Within ML-r²SCAN, SiBP glass (atomic ratio Si:B:P = 12:74:14) (remark: a learned potential made the glass) is found to have a mass density (ρ) of 4.38 g/cm^3.
Within ML-r²SCAN+rVV10, Ca4Bi2O(001) on Ca4As2O(001), fit 2 (remark: this method failed a lab check) is found to have an ideal work of separation of 0.87 J/m^2.
Sr2YFe3O8 (P4/mmm, No. 123) was studied in ML-r²SCAN+U and HSE06, where its electronic part of the relative permittivity (εel) equals 4.67.
Within ML-r²SCAN+rVV10, PbW7Se15Br (Cm, No. 8) is found to have a B0 of 43.0 GPa.